CuAu(101)/Al-terminated LiAlO$_{2}$(101) interface
functional: ML-r2SCAN+rVV10 with HSE06 band edges
n-type SBH: 3.50 eV

MgZrIrIn [F-43m], C on In's site, in the growth that favours it most
functional: ML-r2SCAN with HSE06 band edges
remark: further charges may be stable
formation energy for E$_{F}$ in the middle of the band gap: 3.32 eV

rhombohedral Be$_{2}$SnO$_{4}$ [R$\bar{3}$m, No. 166]
functional: ML-HSE06
estimated band gap E$_{g}$: 4.03 eV

Y5Pd2Pt [I4/mcm]
functional: ML-r²SCAN
formation energy: -0.81 eV per atom

hexagonal HfMoSb [P$\bar{6}$2m, No. 189]
functional: ML-PBEsol + SOC
electron-phonon resistivity at 300 K: 100 μΩ·cm

H12C14N11ClO10 [P21212]
functional: ML-r2SCAN, quasi-harmonic to first order
average linear CTE at 300 K (r2SCAN): 21.2 10⁻⁶/K

tetragonal Na$_{2}$InGaSn$_{4}$ [I$\bar{4}$2d, No. 122]
functional: ML-r²SCAN
shear modulus μ: 23.6 GPa

GaAs$_{1-x}$P$_{x}$ (x = 0.625)/MgS$_{1-x}$Te$_{x}$ (x = 0.125) heterojunction grown on GaAs(001)
functional: ML-HSE06 + SOC
remark: this method failed a lab check
valence band lineup (GaAs$_{0.375}$P$_{0.625}$ measured from MgS$_{0.875}$Te$_{0.125}$): 1.39 eV